Properties predicted by machine learning

ML-r²SCAN+rVV10 run on C12H14Cu3N16O6 (space group P-1, triclinic) finished: κ_ph,min = 0.91 W/(m·K)
ML-r2SCAN run on ThPt2Sn2 (space group I4/mmm, tetragonal) finished: ε″ (interband, 1 eV) = 23.5